Estimates for ideal, clean interfaces

Within estimated r2SCAN+rVV10, the cubic Fe(110)/rhombohedral NaTmS2(10-14) interface (remark: this method failed a lab check: work of separation) is found to have a work per unit area to separate the interface into two free surfaces of 1.71 J m⁻².
Within estimated r2SCAN+rVV10, the orthorhombic RuB2(110)/cubic BaO(100) interface (remark: this method failed a lab check: work of separation) is found to have a work per unit area to separate the interface into two free surfaces of 0.98 J m⁻².
Within estimated r2SCAN+rVV10, the cubic ErSb(100)/cation-ordered rock-salt Li3NbO4(100) interface (remark: this method failed a lab check: work of separation) is found to have a work per unit area to separate the interface into two free surfaces of 0.7 J m⁻².
the tetragonal WSi2(101)/trigonal SrMg2As2(0001) interface was studied in estimated r2SCAN+rVV10 (remark: this method failed a lab check: work of separation), where its work per unit area to separate the interface into two free surfaces equals 1.17 J m⁻².
Within estimated r2SCAN+rVV10, Pm-3m Cu3Au(110) on R-3m RbSmO2(0001) (remark: this method failed a lab check: work of separation) is found to have a work per unit area to separate the interface into two free surfaces of 0.47 J m⁻².
the tetragonal SnO2(100)/palmierite-type Ba3V2O8(01-12) interface was studied in estimated r2SCAN+rVV10, where its work per unit area to separate the interface into two free surfaces equals 1.05 J m⁻².
Within estimated r2SCAN+rVV10, Fm-3m Al(110) on Pnma LaScO3(001) (remark: this method failed a lab check: work of separation) is found to have a work per unit area to separate the interface into two free surfaces of 1.76 J m⁻².
Within estimated r2SCAN+rVV10, the cubic perovskite KTaO3(110)/orthorhombic CaZrO3(100) interface is found to have a work per unit area to separate the interface into two free surfaces of 2.98 J m⁻².
Within estimated r2SCAN+rVV10, the full-Heusler Co2FeSi(100)/SiO2(100) (P41212) interface (remark: this method failed a lab check: work of separation) is found to have a work per unit area to separate the interface into two free surfaces of 2.31 J m⁻².
the orthorhombic NiSi(011)/orthorhombic Cu2CdGeS4(110) interface was studied in estimated r2SCAN+rVV10 (remark: this method failed a lab check: work of separation), where its work per unit area to separate the interface into two free surfaces equals 1.18 J m⁻².
the α-Ga(111)/cubic HfN(100) interface was studied in estimated r2SCAN+rVV10, where its work per unit area to separate the interface into two free surfaces equals 1.79 J m⁻².
the tetragonal Ta3B2(111)/rutile-type RuO2(101) interface was studied in estimated r2SCAN+rVV10, where its work per unit area to separate the interface into two free surfaces equals 4.77 J m⁻².